Learned estimates of DFT results for real and hypothetical materials (not calculations).

Q: What does ML-r2SCAN+rVV10 with HSE06 band edges give for the orthorhombic Na₂PtO₂(001)/β-Ba₂TiO₄(10-1) heterointerface?
A: The hole barrier from Na₂PtO₂ into Ba₂TiO₄ is 2.19 eV.

Task: estimate the ML-r2SCAN meta-GGA result for Ir₂Be₃(041) surface (space group Cmcm).
Answer: surface energy 2.27 J m⁻²